CrPt2 (space group #194), (10-10) facet; ML-r2SCAN; surface energy σ 1.92 J/m2
Si23Ge10 (space group #132); ML-r2SCAN; static εr 12.8